Estimated by a model fitted to DFT

Calculations on aluminum (110) [Fm-3m] on calcium bromide (110) [Pnnm] with estimated r2SCAN+rVV10 (remark: this method failed a lab check: work of separation) yield a work of interfacial separation of 0.24 J/m².
With estimated r2SCAN+rVV10, we obtain for Ni₃Sn₄ (001) [C2/m] on hafnium (10-10) [P6₃/mmc] a work of interfacial separation of 3.19 J/m².
Calculations on TiGa₃ (101) [I4/mmm] on V₆Si₅ (010) [Ibam] with estimated r2SCAN+rVV10 yield a work of interfacial separation of 3.34 J/m².
Calculations on vanadium diboride (10-11) [P6/mmm] on rhodium (110) [Fm-3m] with estimated r2SCAN+rVV10 yield a work of interfacial separation of 4.44 J/m².
With estimated r2SCAN+rVV10, we obtain for Pt₃Te₄ (0001) [R-3m] on trivanadium silicide (100) [Pm-3n] a work of interfacial separation of 2.19 J/m².
Calculations on cadmium telluride (110) [F-43m] on AlGaAs₂ (100) [P-4m2] [zincblende (110)] with estimated r2SCAN+rVV10 yield a work of interfacial separation of 0.55 J/m².
Calculations on osmium monosilicide (110) [P2₁3] on strontium cyanamide (01-12) [R-3m] with estimated r2SCAN+rVV10 yield a work of interfacial separation of 1.07 J/m².
With estimated r2SCAN+rVV10, we obtain for V₃B₂ (201) [P4/mbm] on platinum digermanide (110) [Pnnm] a work of interfacial separation of 3.19 J/m².
Calculations on I41md TaP(001) on P212121 BaSiO3(001) with estimated r2SCAN+rVV10 (remark: this method failed a lab check: work of separation) yield a work of interfacial separation of 1.48 J/m².
With estimated r2SCAN+rVV10, we obtain for P-6m2 WN(10-10) on Im-3m W(110) a work of interfacial separation of 3.56 J/m².
Calculations on P63/mmc Lu(10-10) on R-3m KLaO2(10-14) with estimated r2SCAN+rVV10 (remark: this method failed a lab check: work of separation) yield a work of interfacial separation of 1.05 J/m².
Calculations on B-terminated magnesium diboride (10−14) covered by titanium nitride (001) with estimated r2SCAN+rVV10 (remark: this method has passed no lab check, and failed one on pairs that react) yield a work of separation (WoS) of 1.08 J/m².
With estimated r2SCAN+rVV10, we obtain for copper (111) [Fm-3m] on Sr₃GaN₃ (0001) [P6₃/m] (remark: this method failed a lab check: work of separation) a work of interfacial separation of 1.49 J/m².
With estimated r2SCAN+rVV10, we obtain for Fm-3m Cu(110) on P212121 KAs(001) (remark: this method failed a lab check: work of separation) a work of interfacial separation of 0.92 J/m².
With estimated r2SCAN+rVV10, we obtain for Pm-3m TmAu(100) on P-3m1 PtTe2(0001) a work of interfacial separation of 2.14 J/m².
With estimated r2SCAN+rVV10, we obtain for sodium magnesium fluoride (010) [Pnma] on gallium phosphide (110) [F-43m] a work of interfacial separation of 0.38 J/m².
Calculations on LiZn (100) [Fd-3m] on BaAg₅ (0001) [P6/mmm] with estimated r2SCAN+rVV10 yield a work of interfacial separation of 1.79 J/m².
Calculations on tungsten trioxide (−101) covered by zirconium (0001) with estimated r2SCAN+rVV10 (remark: this method failed a lab check: a work of adhesion's change between two substrates) yield a work of separation (WoS) of 2.59 J/m².
Calculations on Cmcm ZrSi2(001) on P-3m1 Er2O2Se(0001) with estimated r2SCAN+rVV10 (remark: this method failed a lab check: work of separation) yield a work of interfacial separation of 1.45 J/m².
With estimated r2SCAN+rVV10, we obtain for molybdenum monoboride (112) covered by rhodium (111) (remark: this method has passed no lab check, and failed one on pairs that react) a work of separation (WoS) of 4.74 J/m².
Calculations on I4/mmm Y2BiO2(103) on P-6m2 WC(10-10) with estimated r2SCAN+rVV10 yield a work of interfacial separation of 1.46 J/m².
With estimated r2SCAN+rVV10, we obtain for hafnium germanate (001) [I4₁/a] on lithium bromide (100) [Fm-3m] a work of interfacial separation of 0.38 J/m².
With estimated r2SCAN+rVV10, we obtain for cobalt (100) [Fm-3m] on trimolybdenum silicide (100) [Pm-3n] a work of interfacial separation of 4.9 J/m².
With estimated r2SCAN+rVV10, we obtain for R-3c LaCuO3(01-12) on Pna21 CdP2(100) (remark: this method failed a lab check: work of separation) a work of interfacial separation of 2.43 J/m².
Calculations on P42/n Zr3Si(100) on Pm-3m TmTl(100) with estimated r2SCAN+rVV10 yield a work of interfacial separation of 3.02 J/m².
Calculations on Fm-3m LiCl(100) on P4/nmm Ba2OTe(001) with estimated r2SCAN+rVV10 yield a work of interfacial separation of 0.34 J/m².
With estimated r2SCAN+rVV10, we obtain for Pbcn W2C(010) on Pm-3m TmMg(110) a work of interfacial separation of 3.92 J/m².
Calculations on Pd(111) on YB-ended YB2(11−21) (aluminium diboride structure) with estimated r2SCAN+rVV10 (remark: this method has passed no lab check, and failed one on pairs that react) yield a work of separation (WoS) of 4.14 J/m².
Calculations on hafnium (10-11) [P6₃/mmc] on PtSb (10-10) [P6₃/mmc] with estimated r2SCAN+rVV10 yield a work of interfacial separation of 3.23 J/m².
Calculations on copper (110) [Fm-3m] on trinickel phosphide (110) [I-4] with estimated r2SCAN+rVV10 yield a work of interfacial separation of 2.91 J/m².
With estimated r2SCAN+rVV10, we obtain for OsAs₂ (010) [Pnnm] on Rb₂PtC₂ (11-20) [P-3m1] a work of interfacial separation of 0.88 J/m².
Calculations on copper(I) iodide (10-10) [P6₃mc] on lead sulfide (111) [Fm-3m] with estimated r2SCAN+rVV10 yield a work of interfacial separation of 0.34 J/m².